Surrogate-model predictions

o-HfO2 (Pca21), Nb at a Hf site beside an As_O substitution | surrogate HSE06 | binding energy (positive if they attract) (As_O(+1) + Nb_Hf(+1) → As_O–Nb_Hf(+2)) 0.53 eV
monoclinic ZrO2 (P21/c), nearest-neighbor pair of an O_i interstitial and Sb on the Zr site | ML-predicted HSE06 | binding energy at E_F = the conduction band's bottom 0 eV
wurtzite GaN, 1NN complex of Al on the Ga sublattice with Hf occupying one Ga site | surrogate HSE06 | binding energy (positive if they attract) (between neutral defects) 0.02 eV
4H-SiC (P63mc), Cl_C-Ga_C pair | estimated HSE06 | binding energy of the +1 complex 1.09 eV